These calculated values have been blurred a little, so none is exact

ferroelectric orthorhombic HfO2, Sr–Y defect pair (Sr(Hf)–Y(Hf)) | approximate HSE06 (remark: the host may rearrange around Sr_Hf–Y_Hf(+1); the host may rearrange around Sr_Hf(+1)) | E_bind (energy cost of separating the pair) for Sr(Hf)^{+1} + Y(Hf)^{0} → (Sr(Hf)-Y(Hf))^{+1} 0.3 eV
Ga1 N1, B–Ga defect pair (B(Ga)–Ga(i)) | approximate HSE06 | E_bind (energy cost of separating the pair) for neutral defects 3.14 eV